# Estimates from a network trained on simulations for known or invented materials (not simulated directly)

When trigonal Y<sub>3</sub>TiCoW<sub>2</sub>S<sub>11</sub> (P3m1) is calculated with ML-r2SCAN+rVV10, the B<sub>0</sub> is 58 GPa.